{"compound": "K4MgTi3S8", "space_group": "R-3m", "method": "ML-r²SCAN", "estimated electronic band gap [eV]": 0.00}
{"compound": "La2NbCu4SiRh", "space_group": "Amm2, no. 38", "method": "ML-r²SCAN", "estimated electronic band gap [eV]": 0.00}
{"compound": "CsAgS", "space_group": "Pnma", "method": "ML-r²SCAN", "estimated electronic band gap [eV]": 2.54}
{"compound": "BaTa2N4", "space_group": "Cmcm", "method": "ML-r2SCAN+rVV10", "estimated electronic band gap [eV]": 0.50}
{"compound": "RbAg2PS4", "space_group": "P3121, no. 152", "method": "ML-r²SCAN", "estimated electronic band gap [eV]": 2.09}
{"compound": "CuGaGeP3", "space_group": "P1, no. 1", "method": "ML-r2SCAN+rVV10", "estimated electronic band gap [eV]": 0.00}
{"compound": "CsCrGeS3", "space_group": "P21/m, no. 11", "method": "ML-r2SCAN+rVV10", "estimated electronic band gap [eV]": 1.01}
{"compound": "Zr8Sb", "space_group": "I4/mmm, no. 139", "method": "ML-r²SCAN", "estimated electronic band gap [eV]": 0.00}